Rough figures, taken from calculations and perturbed at random

According to approximate HSE06, P on C's site next to Sn on C's site in cubic diamond (C) has a binding energy for all-neutral constituents of -1.53 eV.
At the approximate HSE06 level, As on N's site next to Mn on Ga's site in wurtzite GaN shows a ε(+2/+1) referenced to the valence band edge of 0.4 eV.
According to approximate HSE06, the Zn_Ga substitutional defect as a nearest neighbour of Li occupying one Ga site in β-Ga2O3 (remark: the host may rearrange around Li_Ga–Zn_Ga(+1)) has a E(+1/0) − E_VBM of 1.19 eV.
According to approximate HSE06, Ti on Hf's site next to a vacancy of Hf in ferroelectric orthorhombic HfO2 (remark: the host may rearrange around Ti_Hf–v_Hf(-1); Ti_Hf–v_Hf can rearrange into a lower defect; the host may rearrange around v_Hf(-1); v_Hf can rearrange into a lower defect) has a binding energy (positive if they attract) (Ti_Hf(0) + v_Hf(-1) → Ti_Hf–v_Hf(-1)) of 0.4 eV.
At the approximate HSE06 level, Ag on Zn's site next to Na on Zn's site in zinc-blende ZnS in F-43m (remark: the host may rearrange around Ag_Zn–Na_Zn(+1)) shows a binding energy associated with Ag_Zn(+1) + Na_Zn(-1) + h⁺ → Ag_Zn–Na_Zn(+1) of 1.43 eV.
At the approximate HSE06 level, Ge migration by the interstitial mechanism in LiTaO3 in R3c (rhombohedral, charge +4) shows a long-range migration barrier (in all three dimensions) of 2.87 eV.
At the approximate HSE06 level, substitutional Ge on the Zr site paired with the Nb-on-Zr substitution at nearest-neighbour distance in monoclinic ZrO2 in P21/c shows a transition level below conduction band (+1/-1) of 1.19 eV.
According to approximate HSE06, the interstitial S atom, q = -2 in HfZrO4 in Pc (ordered ferroelectric) (remark: In r2SCAN a form with the displaced host atom further from the guest, or the host further rearranged, lies up to 0.2 eV below the lowest compact form) has a rate-limiting migration barrier (within the (0 1 0) plane) of 1.52 eV.
At the approximate HSE06 level, Al vacancy in 2H-AlN (remark: v_Al can rearrange into a lower defect) shows a (0/-1) level measured from the valence band maximum of 1.89 eV.
According to approximate HSE06, C on Si's site next to interstitial H in 4H-SiC in P63mc has a charge-neutral pair binding energy of 2.02 eV.
According to approximate HSE06, interstitial H immediately neighbouring Ga substituting for Si in diamond cubic Si has a E_B (neutral) of 2.07 eV.
According to approximate HSE06, substitutional carbon on the oxygen sublattice paired with substitutional silicon on the aluminum sublattice in α-Al2O3 has a neutral complex dissociation energy of 5.48 eV.